Surrogate-model predictions

{"formula": "monoclinic ZrO2", "case": "Zr_O substitution beside Ta in place of one Zr atom", "xc": "ML-HSE06", "remark": "shallow levels aren't counted", "E(+7/+5) − E_VBM [eV]": 1.99}
{"formula": "low quartz (SiO2)", "case": "substitutional S on the O sublattice paired with a N atom at an interstitial site", "xc": "surrogate HSE06", "binding energy of the complex formed via S_O(+1) + N_i(+2) → S_O–N_i(+3) [eV]": 0.4}
{"formula": "monoclinic HfO2", "sg": "P21/c", "case": "nearest-neighbour configuration of the O monovacancy and substitutional Mn on the Hf site", "xc": "ML-HSE06", "remark": "shallow levels aren't counted", "transition level above valence band (+1/0) [eV]": 2.19}
{"formula": "wurtzite ZnO", "case": "Te_O bound to a nearest-neighbour O vacancy in the +2 charge state", "xc": "ML-estimated r2SCAN", "energy barrier for diffusion (excluding formation) [eV]": 2.02}